Predictions of a model fitted to DFT for real and hypothetical materials (not calculations).

With ML-r²SCAN, we obtain for a RuSb/boron arsenide (110) stack an interface energy of 1.1 J/m².
Calculations on a zirconium trialuminide/SiGe(001) stack with ML-r²SCAN yield an interface energy of 1.0 J/m².
Calculations on a titanium hydride/boron phosphide (110) stack with ML-r²SCAN yield an interface energy of 1.3 J/m².
With ML-r²SCAN, we obtain for a ruthenium/InAlP2(110) stack an interface energy of 1.0 J/m².